Estimated by a model fitted to DFT

At the ML-estimated HSE06 level, the F interstitial immediately neighbouring one Na atom in an interstitial position in diamond cubic Si [Fd-3m] shows a binding energy associated with F_i(-1) + Na_i(+1) → F_i–Na_i(0) of 0.82 eV. At the ML-estimated HSE06 level, the nearest-neighbour pair of the Cl-on-N substitution and a single O interstitial in wurtzite GaN shows a fixed-charge binding energy (q = +2) of 0.08 eV. According to ML-estimated HSE06, a phosphorus atom occupying a gallium site paired with zirconium in place of one zinc atom in InGaZnO4 [P2/m] (an ordered alloy) (remark: shallow levels aren't counted) has a E_C − ε(+4/+2) of 0.73 eV. According to ML-HSE06, Se substituting for O next to an In vacancy in bixbyite In2O3 has an association energy for Se_O(0) + v_In(-1) → Se_O–v_In(-1) of 3.28 eV.